Surrogate-model predictions

With ML-estimated r2SCAN+rVV10, we obtain for cobalt monogermanide (100) on Hf2Te(100) a work of separation of 2.5 J m-2.